Estimates, from a fitted model

Columns: ML-estimated energy gap [eV]; ML-estimated thermal conductivity [W/(m K)]; ML-estimated static permittivity
Sr₂MgCu₂(PO)₂: 1.54 3.31 16.9
Zn₀.₆₈Hg₀.₃₂O: 2.42 3.53 10.6
LaZnP2AuO5: 2.96 1.94 11.4
MgZrB2O6: 6.03 10.0 10.8
RbSc₂AsS₇: 2.21 1.30 10.7
Cs₃Ag(CrS₄)₂: 1.29 0.74 7.8
Ca₂C(NCl)₂: 5.46 3.96 6.9
Ga₀.₉Fe₀.₁N: 2.76 23.4 11.1
K3Mo0.7Ru0.3O4F: 2.59 1.14 7.5
CaAl₆O₁₀: 6.94 5.4 8.8
CdAg₂SnSe₄: 1.05 0.80 10.8
KTb₂Ag₃S₅: 2.26 0.81 14.6
LiBaH₃C₃O₆ (P2₁3, No. 198): 4.89 1.68 5.7
AsH₄NCl₆: 3.82 0.90 5.3
CdSb0.92Ga0.08: 0.55 1.36 27.1
Ge₀.₈₅Sn₀.₁₅C: 2.36 83 10.8